This document contains no calculations or measurements, only machine-learned estimates of what each named method would give. Some random noise has been added.

In ML-predicted r2SCAN, the interfacial segregation energy (energy at the preferred interface site, taking the semiconductor interior as zero) associated with C occupying one Si site at the plane of contact between PdGa (relaxed from COD 8103055) and Si(001) (remark: an idealized interface) is -0.4 eV.
What does ML-predicted r2SCAN give for the interfacial segregation energy of the O interstitial at the plane of contact between Ti and Si(001) (remark: an idealized interface)? -0.37 eV.
Estimated interfacial segregation energy (energy at the preferred interface site, taking the semiconductor interior as zero) for Sn on the Si sublattice located at the SiGe(110)/IrSi boundary (remark: an idealized interface) (ML-predicted r2SCAN): 0.2 eV.
ML-predicted r2SCAN segregation energy per atom (most stable interface position minus a position inside the semiconductor) for Bi at a site normally held by Si at the interface between PtIn2 and Si(111) (remark: an idealized interface): -1.22 eV.
We consider one Ti atom in an interstitial position at the buried interface of VNi2-covered Ge(001) (remark: an idealized interface), for which the ML-predicted r2SCAN dopant segregation energy (positive if the dopant prefers the semiconductor interior to every interface site) is -2.3 eV.
Going by ML-predicted r2SCAN, the dopant segregation energy for an interstitial F atom at the interface of a-Lu0.8Ti0.2O1.6 on Si(001) (remark: an idealized interface; a learned potential made the glass) should be -2.19 eV.
ML-predicted r2SCAN segregation energy (energy change on moving the dopant from inside the semiconductor to its most stable interface site) for an interstitial Li atom at the interface of ErAs on Si(001) (remark: an idealized interface): -2.0 eV.
Q: What is the ML-predicted r2SCAN segregation energy for an extra Zn atom between lattice sites at the buried interface of Hf3Si2-covered Si(111) (remark: an idealized interface)? A: -2.4 eV.
Result for an interstitial Zn atom at the boundary between Si(001) and a film of RhSi (FeSi type) (remark: an idealized interface), ML-predicted r2SCAN level, best-site segregation energy (interface minus semiconductor interior): about -2.5 eV.
Within ML-predicted r2SCAN, the best-site segregation energy for RhSi (FeSi type) on Si(001) with one Ni atom in an interstitial position at the interface (remark: an idealized interface) comes to -2.2 eV.
When an interstitial Ni atom at the Si(001) face beneath a layer of a-Ta0.7La0.3O2.2 (remark: an idealized interface; a learned potential made the glass) is treated with ML-predicted r2SCAN, the interface segregation energy (lowest-energy interface site minus semiconductor bulk site) is about 0.04 eV.
For reference, the ML-predicted r2SCAN dopant segregation energy (best interface site relative to the semiconductor interior, negative if the interface is preferred) for the P_Si substitutional defect where TiCr2 meets Si(111) (remark: an idealized interface) is -1.21 eV.
Next is an interface between WGe2 (MoSi2 type) and Si(111) containing one Pt atom in an interstitial position (remark: an idealized interface), where ML-predicted r2SCAN puts the solute segregation energy (energy with the dopant at its preferred interface site less that with it in the semiconductor) at -1.87 eV.
This section concerns Nb at an interstitial site at the boundary between Ge(001) and a film of Pt3Sn (remark: an idealized interface), whose segregation energy (negative when the best interface site is more stable than a site inside the semiconductor) in ML-predicted r2SCAN is -2.9 eV.
ML-predicted r2SCAN puts the best-site segregation energy for a single Mn interstitial at the interface of Si(111) with an overlayer of ScRu (remark: an idealized interface) at -2.5 eV.
In this work, the solute segregation energy (energy with the dopant at its preferred interface site less that with it in the semiconductor) for the Co interstitial at the interface that Si(111) forms with ScPt (relaxed from COD 1523662) (remark: an idealized interface) at the ML-predicted r2SCAN level is -1.3 eV.
